Estimates only: a machine-learned model predicted what each named method would give, and no value below is a calculation or measurement. Some random noise has been added.

Surrogate r2SCAN+rVV10 predicts the relaxed adhesion energy (work per area to split the interface, minimized over which surface keeps the impurity) for Mg(0001) bonded to CaF2(111) (fluorite structure) with B at 1.15 monolayer coverage in between (remark: this method failed a lab check: a work of adhesion's change between two substrates) to be 0.62 J/m².
We consider the Sn_Ge substitutional defect at the interface of Ge(001) with an overlayer of Ca (remark: an idealized interface), for which the surrogate r2SCAN segregation energy per dopant atom is -0.40 eV.
With surrogate r2SCAN, the interface segregation energy (lowest-energy interface site minus semiconductor bulk site) for the Fe3Si/Si(111) interface with an extra Zr atom between lattice sites (remark: an idealized interface) is -3.8 eV.
[surrogate r2SCAN+rVV10] The relaxed separation energy per unit area for the RuAl(110)/Mg-ended KMgF3(001) (cubic perovskite structure) stack with S at a coverage of 3/4 ML between the layers (remark: this method failed a lab check: a work of adhesion's change between two substrates) is about 0.3 J/m2.
